Surrogate-model predictions

Pm-3m FeCo(110) on I-42d ZnSnAs2(110); ML-estimated r2SCAN+rVV10 (remark: this method failed a lab check: work of separation); interface separation energy 2.5 J/m^2
F-43m AlSb(100) on C2/m GaTe(20-1); ML-estimated r2SCAN+rVV10; interface separation energy 0.27 J/m^2
InTaO4(010) (wolframite type) covered by Li(110); ML-estimated r2SCAN+rVV10 (remark: this method failed a lab check: a work of adhesion's change between two substrates); work of interfacial separation per unit area 2.47 J/m^2
hexagonal LaCu2(10-11) with a δ-NbN(100) overlayer; ML-estimated r2SCAN+rVV10; interface separation energy 1.9 J/m^2